Estimated by a model fitted to DFT

Q: What does surrogate HSE06 give for F at a site normally held by O and the Fe interstitial side by side in rock-salt MgO?
A: The binding energy (positive if they attract) (F_O(+1) + Fe_i(+1) → F_O–Fe_i(+2)) is -0.41 eV.

Task: estimate the estimated HSE06 result for a complex of lutetium replacing a silicon atom and a Ni_i interstitial in silicon (remark: shallow levels aren't counted).
Answer: +1/0 level relative to the VBM 0.46 eV

Task: estimate the ML-HSE06 result for an empty Hf lattice site directly beside the N_O substitutional defect in polar orthorhombic HfO2 in Pca21 (remark: shallow levels aren't counted).
Answer: -3/-5 charge-state transition energy above the VBM 3.08 eV

Q: What does ML-r2SCAN give for vacancy-mediated Fe diffusion in GeO2 in P42/mnm (rutile, on Ge's site, paired with a vacancy of Ge, charge -5)?
A: The migration enthalpy is 2.43 eV.

Q: What does estimated HSE06 give for the O_Ge-Co_i complex in SiGe, ordered as zinc blende (the real alloy is random)?
A: The binding energy (attraction positive) for O_Ge(-1) + Co_i(0) → O_Ge–Co_i(-1) is 1.81 eV.

Q: What does surrogate r2SCAN give for Ba_i^+2 in SrTiO3 (tetragonal)?
A: The migration barrier is 1.53 eV.

Task: estimate the ML-predicted HSE06 result for the nearest-neighbour configuration of P occupying one C site and F at a site normally held by Si in 3C-SiC in F-43m (remark: shallow levels aren't counted).
Answer: (+2/+1) level measured from the valence band maximum 1.12 eV

Task: estimate the ML-predicted HSE06 result for Ga_i carrying total charge +3 in zircon, ZrSiO4.
Answer: activation energy for migration 0.31 eV